# Estimates from a network trained on simulations for materials that may not exist (not first-principles results)

Within ML-r²SCAN+rVV10, Sc3BBi (Pm-3m) is found to have a ΔE_f of -0.7 eV per atom.